All values below are estimates from a machine-learned model of what the named method would give, not calculations or measurements. Some random noise has been added.

The dopant segregation energy obtained with ML-estimated r2SCAN meta-GGA for Sb on a host lattice site at the interface between FeB4 and Si(110) (remark: an idealized interface) is about -0.85 eV.
Turning to Tl(0001)/rock salt-type ZrC(001) with Mn impurities at 5.8e14 cm⁻² between film and substrate (remark: this method has passed no lab check, and failed one on pairs that react), the ML-estimated r2SCAN+rVV10 work of separation (relaxed separated slabs minus the joined interface, per unit area, with the impurity on its preferred side) amounts to 1.9 J/m2.
Q: What is the ML-estimated HSE06 hybrid DFT capture energy (drop in energy on adding one neutral interstitial to the neutral cluster) for diamond-cubic Ge containing interstitial S attached to the Si4V cluster? A: about 3.77 eV.
We report the ML-estimated r2SCAN+rVV10 relaxed work of separation (cost per unit area of detaching the film, with the impurity on the more favourable face) for the Sb(0001)-on-MnP-type NiSi(011) interface carrying B at a dose of 1.3e15 cm^-2 (remark: this method has passed no lab check, and failed one on pairs that react) as 0.8 J/m2.
The ML-estimated HSE06 hybrid DFT prediction for the neutral-interstitial binding energy of diamond-cubic Ge (Fd-3m) containing the W interstitial attached to a vacancy decorated with three N on adjacent substitutional sites is 4.0 eV.
The ML-estimated r2SCAN meta-GGA functional places the segregation energy (best interface site versus semiconductor bulk, negative values favour pile-up) for Sc at an interstitial site at the buried interface of Mg-covered Si(111) (remark: an idealized interface) at 0.01 eV.
